ML estimates for real and hypothetical materials.

a-HfSiO₄/Re interface by ML-r²SCAN (remark: a learned potential made the glass; this method failed a lab check) -> effective work function 4.44 eV